Machine-learning estimates, not calculations

{"compound": "cubic RhSi(111)/hexagonal NdGa2(0001) interface", "method": "estimated r²SCAN+rVV10", "work of separation [J/m²]": 3.36}